Machine-learning estimates, not calculations

orthorhombic CuTe(001) deposited on face-centered cubic Au(100) | surrogate r2SCAN+rVV10 | work of separation per unit area: 0.89 J/m²
rhombohedral Y2C(0001) deposited on orthorhombic CaTi2O4(010) | surrogate r2SCAN+rVV10 | work of separation per unit area: 2.45 J/m²
hexagonal CrSb(10-10) deposited on hexagonal TaSi2(0001) | surrogate r2SCAN+rVV10 | work of separation per unit area: 2.51 J/m²
CsCl-type ErMg(110) deposited on cubic TaC(100) | surrogate r2SCAN+rVV10 | work of separation per unit area: 2.71 J/m²
hexagonal ScTe(10-13) deposited on 1T-PtTe2(0001) | surrogate r2SCAN+rVV10 | work of separation per unit area: 1.33 J/m²
cubic FeS2(100) deposited on orthorhombic BaAu2P4(001) | surrogate r2SCAN+rVV10 | work of separation per unit area: 1.03 J/m²
orthorhombic Ca2Sn(100) deposited on cubic CaO(100) | surrogate r2SCAN+rVV10 | work of separation per unit area: 0.77 J/m²
tetragonal ZrH2(101) deposited on face-centered cubic Al(100) | surrogate r2SCAN+rVV10 | work of separation per unit area: 2.15 J/m²